Machine-learning estimates, not calculations

| formula | method | remark | result |
|---|---|---|---|
| hexagonal Zr(10-10)/tetragonal TaRu(101) interface | ML-r²SCAN+rVV10 | - | work of separation (WoS) 4.1 J/m2 |
| C2/m NbTe2(20-1) on P63/mmc GaS(0001) | ML-r²SCAN+rVV10 | this method failed a lab check: work of separation | work of separation (WoS) 0.3 J/m2 |
| film of Nb(110) on TiSi2(001) (C49 type) | ML-r²SCAN+rVV10 | this method has passed no lab check, and failed one on pairs that react | interfacial cleavage energy 4.2 J/m2 |
| cubic ScSb(100)/tetragonal AuI(001) interface | ML-r²SCAN+rVV10 | this method failed a lab check: work of separation | work of separation (WoS) 0.4 J/m2 |